Fe4CoIr3 (space group Im-3m), neutral Ir vacancy, Ir-rich
functional: ML-r2SCAN
formation energy: 1.44 eV

scandium gold aluminum germanide ScAuAl2Ge (space group #107), V(Al) (q = 0) defect, aluminum chemical potential at its upper limit
functional: ML-r2SCAN
formation energy: 0.70 eV

MgAl2SiN4 (space group #121), V(N) (q = 0) defect, nitrogen chemical potential at its upper limit
functional: ML-r2SCAN
formation energy: 5.85 eV

intermetallic Cu5Zn5Ga2 (space group #166), V(Ga) (q = 0) defect, gallium chemical potential at its upper limit
functional: ML-r2SCAN
formation energy: 0.79 eV

Mg21Ge2B6 (space group #225), V(Mg) (q = 0) defect, magnesium chemical potential at its upper limit
functional: ML-r2SCAN
formation energy: 0.32 eV

hafnium tin oxide HfSnO4 (space group #2), V(Hf) (q = 0) defect, hafnium chemical potential at its upper limit
functional: ML-r2SCAN
formation energy: 16.44 eV

cadmium gallium sulfide Cd3GaS4 (space group #121), V(S) (q = 0) defect, sulfur chemical potential at its upper limit
functional: ML-r²SCAN+rVV10
formation energy: 2.23 eV

intermetallic YV2Al4 (space group #139), Vac(V) (q = 0) defect, vanadium chemical potential at its upper limit
functional: ML-r2SCAN
formation energy: 2.26 eV